According to ML-r²SCAN, non-crystalline FeNiB (atomic ratio Fe:Ni:B = 76:16:8) (remark: a learned potential made the glass) has a mass per unit volume of 7.71 g/cm³.
At the ML-r²SCAN level, non-crystalline FeTaB (atomic ratio Fe:Ta:B = 79:7:14) (remark: a learned potential made the glass) shows a mass per unit volume of 8.50 g/cm³.
At the ML-r²SCAN+rVV10 level, Si–B–Ge–O glass (26.5 at.% Si, 4.1 at.% B, 3.4 at.% Ge and 66 at.% O) (remark: a learned potential made the glass) shows a mass per unit volume of 2.32 g/cm³.
According to ML-r²SCAN+rVV10, Si–Mg–Nb–O glass (18.6 at.% Si, 17.4 at.% Mg, 2.7 at.% Nb and 61.3 at.% O) (remark: a learned potential made the glass) has a mass per unit volume of 2.94 g/cm³.
At the ML-r²SCAN level, non-crystalline CoNiB (atomic ratio Co:Ni:B = 64:16:20) (remark: a learned potential made the glass) shows a mass per unit volume of 8.39 g/cm³.
At the ML-r²SCAN+rVV10 level, Al–Lu–O glass (32 at.% Al, 8 at.% Lu and 60 at.% O) (remark: a learned potential made the glass) shows a mass per unit volume of 4.62 g/cm³.
At the ML-r²SCAN+rVV10 level, Ta–Ti–Si–O glass (21.7 at.% Ta, 4.2 at.% Ti, 3.9 at.% Si and 70.3 at.% O) (remark: a learned potential made the glass) shows a mass per unit volume of 6.43 g/cm³.
At the ML-r²SCAN+rVV10 level, Si–K–P–Al–O glass (24.5 at.% Si, 5.8 at.% K, 3.6 at.% P, 2.2 at.% Al and 64 at.% O) (remark: a learned potential made the glass) shows a mass per unit volume of 2.24 g/cm³.